formula, space group, system, functional, remark, result
Cs3Mn3Bi2Sb, P63/mmc, -, ML-r2SCAN+rVV10, -, maximum phonon gap width Δω_max 32 1/cm
Al5As4P, "F-43m, No. 216", -, ML-DFT (r2SCAN), -, maximum thickness-shear-mode (TSM) coupling coefficient k² 0.0 %
Ir6RhCo5, "Immm, No. 71", -, ML-DFT (r2SCAN), -, atomic volume 12.9 Å³/atom
AlPtSc, "Imma, No. 74", -, ML-DFT (r2SCAN), -, g(EF) 0.530 per eV per atom
Ag3Cd2F7, I4/mmm, -, ML-r2SCAN shifted to the HSE06 gap, -, direct absorption onset at α = 10 μm⁻¹ 5.67 eV
B43O42.2N14.8 glass, -, -, ML-r2SCAN+rVV10, a learned potential made the glass, avg. CN of cations 3.41
Zn3CuGe, "P21/m, No. 11", -, ML-DFT (r2SCAN), -, visible light transmittance of a 10 nm film 12.6 %
Au3Rh2, "P-3m1, No. 164", -, ML-DFT (r2SCAN), -, ρλ figure of merit along the worst transport axis 13.1 ×10⁻¹⁶ Ω m²
Ba2W3O8, C2, -, ML-r2SCAN+U, -, "ωLO,max at Γ 747 1/cm"
Pt4Pd2Ni3Ga6Ca3, "P-3m1, No. 164", -, ML-DFT (r2SCAN), -, visible light transmittance of a 10 nm film 30.2 %
Al4Hf6Ca3N14, "Pm, No. 6", T/K = 300, ML-DFT (r2SCAN), -, lattice thermal conductivity at a grain size of 100 nm 4.28 W/(m·K)
Pb3Tl19K4Br29, "R-3, No. 148", -, ML-r2SCAN+rVV10, -, phonon contribution to the Helmholtz free energy (T = 600 K) -306 meV atom⁻¹